# Machine-learning estimates for materials that may not exist (not first-principles results)

* CaGa2Re8Ir6Au3 in Cm: ML-r2SCAN meta-GGA reflectivity for light of wavelength 633 nm 54.8 %
* potassium triselenide in Cmc2$_{1}$, #36: ML-r2SCAN+rVV10 effective electron mass in the c direction 0.52 m₀
* vanadium digermanide/c-BN(001) Schottky junction: ML-r2SCAN with HSE06 band edges (remark: this method failed a lab check) p-SBH 2.75 eV
* Ti$_{3}$Hf$_{3}$Si$_{4}$ in Amm2, #38: ML-r2SCAN meta-GGA v$_{l}$ 6.09 km s⁻¹
* amorphous W28H52C20 at 2.136 g/cm³: ML-r2SCAN+rVV10 (remark: a learned potential made the glass; the potential biases the coordination) CN_avg 5.2
* Ti$_{4}$FeP in P4/mcc, #124: ML-r2SCAN meta-GGA maximum atomic magnetic moment μ$_{max}$ 2.01 Bohr magnetons
* Hf$_{5}$In$_{2}$B$_{8}$ in P$\bar{6}$m2, #187: ML-r2SCAN meta-GGA minimum plasma energy ħω_p 2.30 eV
* Ni$_{6}$FeVO$_{8}$ in Cmmm, #65: ML-r2SCAN+U shifted to the HSE06 gap linear absorption coefficient (direct transitions, 589 nm) 0.1 per μm